# Estimates from a network trained on simulations for real and hypothetical materials (not first-principles results)

Y2WO6 (space group Pmn21), neutral Y vacancy, Y-rich | ML-r2SCAN meta-GGA | energy of formation 13.03 eV
ZnCr4Hf(AsO4)6 (space group Cm), neutral O vacancy, O-rich | ML-r2SCAN meta-GGA | energy of formation 1.57 eV
Ag₂SiSeF₂ (space group Imm2), neutral missing Ag atom (VAg), Ag-rich conditions | ML-r2SCAN+rVV10 | energy of formation 0.37 eV
Zn2TeS (space group P3m1), neutral Zn vacancy, Zn-rich | ML-r2SCAN+rVV10 | energy of formation 1.97 eV
Nb₂Al₃InO₁₂ (space group I4₁md), neutral missing Nb atom (VNb), Nb-rich conditions | ML-r2SCAN meta-GGA | energy of formation 14.72 eV
ZrPtSi (space group Pnma), neutral missing Zr atom (VZr), Zr-rich conditions | ML-r2SCAN meta-GGA | energy of formation 3.99 eV
MgRh₂Ga (space group P4/mmm), neutral missing Ga atom (VGa), Ga-rich conditions | ML-r2SCAN meta-GGA | energy of formation 3.83 eV
Ac₄CuAl₃ (space group Cmmm), neutral missing Ac atom (VAc), Ac-rich conditions | ML-r2SCAN+rVV10 | energy of formation 2.07 eV
Zn₂AlCrO₅ (space group Ima2), neutral missing O atom (VO), O-rich conditions | ML-r2SCAN meta-GGA | energy of formation 4.87 eV
corundum-type Co₂O₃, neutral missing Co atom (VCo), Co-rich conditions | ML-r2SCAN meta-GGA | energy of formation 4.98 eV
VSn₄ (space group I4/m), neutral missing Sn atom (Va_Sn), Sn-rich conditions | ML-r2SCAN meta-GGA | energy of formation 0.81 eV
Ag2SnSe3 (space group P21/c), neutral Ag vacancy, Ag-rich | ML-r2SCAN meta-GGA | energy of formation 0.52 eV